Estimates, from a fitted model

# ML-estimated C_44 [gigapascals]; ML-estimated incompressibility [GPa]; ML-estimated highest optical phonon frequency [cm⁻¹]; ML-estimated Vickers hardness H_V [GPa]
WTiS 101 188 430 8.1
CdFe6P4 81 162 440 8.7
MnN0.03B1.94 122 170 920 16.8
LiClO3 [P63] 13.2 27.0 1000 1.60
Cs2PtBr14Se2 7.5 11.5 250 0.75
PrTeBi 27.6 61 150 1.81
TbDySbAs 46.1 72 190 3.95
Fe2.925Ca0.0778Sr0.0032Cu0.069Al1.9Si3O12 93 178 1000 13.9
Hf0.58Ti0.42 48.6 103 170 2.38
Ga0.95Pt0.05P 65 86 380 8.4
Mn3Rh2 108 133 260 4.34
YFe2B2C 75 178 940 11.7
Rb6NaCo3Cl13 7.4 18.9 300 0.85
DyVS4 22.6 60 470 3.01
dimagnesium carbide 71 98 410 8.2
Ta4C1.93Ir0.75 141 304 650 13.6